Estimated by a model fitted to DFT

Crystal	Symmetry	System	Theory	Fermi-level-dependent binding energy at mid-gap [eV]
monoclinic HfO2	P21/c	W substituting for Hf adjacent to a single Co interstitial	ML-estimated HSE06	0.1